Machine-learning estimates for known or invented materials:

CuPd₂Rh (space group I4/mmm) by ML-r2SCAN -> formation energy per atom 0.02 eV/atom
As₄Au₄MnRuSc₁₀ (space group P3m1) by ML-r2SCAN+rVV10 -> formation energy per atom -0.99 eV/atom